Sr₂GaSn in No. 11 was studied in ML-r²SCAN, where its cohesive energy equals 3.08 eV/atom.
Y₂Mn₄Ga₁₅Pt₃Rh₆ in No. 6 was studied in ML-r²SCAN, where its cohesive energy equals 4.45 eV/atom.
Within ML-r2SCAN+rVV10, BaPbF₄ in No. 129 is found to have a cohesive energy of 4.90 eV/atom.
Within ML-r2SCAN+rVV10, TlInGe₂Se₆ in No. 2 is found to have a cohesive energy of 3.37 eV/atom.
BaSn₄P₃ in No. 123 was studied in ML-r²SCAN, where its cohesive energy equals 3.45 eV/atom.
Ba₅SiO₄I₆ in No. 15 was studied in ML-r²SCAN, where its cohesive energy equals 4.72 eV/atom.
Within ML-r2SCAN+rVV10, KAgScCl₅ in No. 15 is found to have a cohesive energy of 3.83 eV/atom.
Within ML-r²SCAN, Ca₂Ga₇In in No. 147 is found to have a cohesive energy of 3.00 eV/atom.
Ag₄Mg₆F₁₉ in No. 5 was studied in ML-r²SCAN, where its cohesive energy equals 4.13 eV/atom.
Within ML-r2SCAN+rVV10, C₂₂H₁₀F₆ in No. 14 is found to have a cohesive energy of 5.45 eV/atom.
Sc₄Rh₂Ag in No. 9 was studied in ML-r²SCAN, where its cohesive energy equals 4.89 eV/atom.
CrSn₆Se₁₀O₃ in No. 187 was studied in ML-r2SCAN+rVV10, where its cohesive energy equals 3.70 eV/atom.
AcRhGe₃ in No. 63 was studied in ML-r²SCAN, where its cohesive energy equals 4.92 eV/atom.
Within ML-r²SCAN, Yb₈Fe₃Se₂S₁₂ in No. 123 is found to have a cohesive energy of 4.67 eV/atom.
Ca₃TlSn₃ in No. 44 was studied in ML-r²SCAN, where its cohesive energy equals 3.13 eV/atom.
Within ML-r²SCAN, CaAl₂Cu₉ in No. 166 is found to have a cohesive energy of 3.79 eV/atom.
Within ML-r²SCAN, Ni₆Au₃Te in No. 12 is found to have a cohesive energy of 3.96 eV/atom.
Within ML-r²SCAN, CrNi2Ir2 in Immm is found to have a cohesive energy of 5.45 eV/atom.
CsInF6 in Pbam was studied in ML-r²SCAN, where its cohesive energy equals 3.22 eV/atom.
In₂Si₄TeS in No. 123 was studied in ML-r2SCAN+rVV10, where its cohesive energy equals 3.77 eV/atom.
Li₆Ca₃Ag₃Bi₄Ru₈O₃₆ in No. 35 was studied in ML-r²SCAN, where its cohesive energy equals 4.56 eV/atom.
Within ML-r2SCAN+rVV10, KCdSeI in No. 156 is found to have a cohesive energy of 2.64 eV/atom.
Within ML-r²SCAN, Sr₅₃Sn₂₇ in No. 216 is found to have a cohesive energy of 3.02 eV/atom.
Within ML-r²SCAN, Sm₂GeSi in No. 38 is found to have a cohesive energy of 5.09 eV/atom.
Within ML-r²SCAN, Ta₅AgTe₆ in No. 71 is found to have a cohesive energy of 4.89 eV/atom.
K2LaReN4 in I-4 was studied in ML-r²SCAN, where its cohesive energy equals 4.81 eV/atom.
Within ML-r²SCAN, Sc₅NiY₄ in No. 44 is found to have a cohesive energy of 4.24 eV/atom.
Mg₂ZnSn in No. 129 was studied in ML-r²SCAN, where its cohesive energy equals 2.07 eV/atom.
Within ML-r²SCAN, Mn3CoPt12 in P4/mmm is found to have a cohesive energy of 5.57 eV/atom.
Within ML-r²SCAN, Ba₈Al₄SiGe₃Pd₂₄ in No. 6 is found to have a cohesive energy of 4.39 eV/atom.
Ta₂Se₅ in No. 6 was studied in ML-r2SCAN+rVV10, where its cohesive energy equals 5.16 eV/atom.
Within ML-r²SCAN, Sr₂AgHgNiV₃O₁₂ in No. 73 is found to have a cohesive energy of 5.27 eV/atom.